Please note that all values here are machine-learned estimates of the indicated method's results, not actual calculations or measurements. Some random noise has been added.

The surrogate r2SCAN value of the interface segregation energy (lowest-energy interface site minus semiconductor bulk site) for substitutional Sn on the Si site in the interfacial region of Rh2Si/Si(111) (remark: an idealized interface) is about -0.30 eV.
Surrogate r2SCAN predicts the dopant segregation energy (positive if the dopant prefers the semiconductor interior to every interface site) for Bi substituting for Ge at the junction of Na and Ge(110) (remark: an idealized interface) to be -1.4 eV.
Applied to TaN(001) (rock salt structure) covered first with 11.4 atoms/nm² of C and then with Mo(110) (remark: not checked against measurements), surrogate r2SCAN gives the relaxed adhesion energy (work per area to split the interface, minimized over which surface keeps the impurity) as 2.88 J/m².
The surrogate HSE06 number for the neutral binding energy (referenced to the two isolated neutral defects, positive if pairing is favoured) of the N-on-Ge substitution paired with Hf on a host lattice site at nearest-neighbour distance in germanium is 2.86 eV.
Result for Sb at a site normally held by Si and a single Cr atom replacing Ge side by side in SiGe, ordered as zinc blende (the real alloy is random), surrogate HSE06 level, neutral-state binding energy: 1.6 eV.
With the surrogate r2SCAN functional, the relaxed separation energy per unit area for an overlayer of Cu(111) on HfSiO4(101) (zircon structure) with C at a dose of 1.0e15 cm^-2 at the buried interface (remark: not checked against measurements) works out to about 0.1 J/m².
With the surrogate HSE06 functional, the binding energy for substitutional Ag on the Al site in the first coordination shell of P substituting for O in rhombohedral LaAlO3 (remark: all defects neutral) works out to about 1.4 eV.
Turning to the W vacancy and substitutional Bi on the Se site side by side in bulk 2H-WSe2, the surrogate HSE06 pair binding energy (energy of the isolated neutral defects minus that of the neutral pair) amounts to about 1.1 eV.
For an extra Zr atom between lattice sites at the interface between NbPd3 (relaxed from COD 1538101) and Ge(001) (remark: an idealized interface), surrogate r2SCAN gives the solute segregation energy (energy with the dopant at its preferred interface site less that with it in the semiconductor) as -2.6 eV.
Our surrogate HSE06 estimate of the defect-pair binding energy (all species neutral, positive for attraction) for a pair of adjacent defects in germanium comprising Se substituting for Ge and Mn at a site normally held by Ge is 2.1 eV.
For S on a host lattice site sitting between the Zr5Si3 film and the Ge(110) surface (remark: an idealized interface), the surrogate r2SCAN segregation energy (final minus initial energy as the dopant leaves the semiconductor interior for the best interface site) is about -3.39 eV.
The neutral-pair binding energy (positive when the pair is more stable than its separate neutral parts) for the first-neighbour pair formed by the Te_O substitutional defect and interstitial Ni in SrTiO3, according to surrogate HSE06, is about 0.2 eV.
The surrogate HSE06 data give the pair binding strength (energy by which the neutral pair lies below its separate neutral constituents) for substitutional Sb on the Te site directly beside a single vanadium interstitial in zinc-blende CdTe as 2.2 eV.
At the surrogate HSE06 level, the pair binding energy (neutral charge states, negative if unbound) for a complex of Mo at a site normally held by Si and substitutional Mo at nearest-neighbour separation in silicon is 1.1 eV.
For a single Co interstitial at the buried interface of NbIr-covered Si(001) (remark: an idealized interface), the surrogate r2SCAN solute segregation energy (energy with the dopant at its preferred interface site less that with it in the semiconductor) is -2.27 eV.
For reference, the surrogate r2SCAN+rVV10 film-substrate work of separation (including relaxation, with the impurity remaining on the surface where it is more stable) for the interface between V(110) and Zr-ended 211 MAX-type Zr2SnC(0001) containing 10.2 H atoms per square nanometre (remark: this method has passed no lab check, and failed one on pairs that react) is 3.3 J/m².
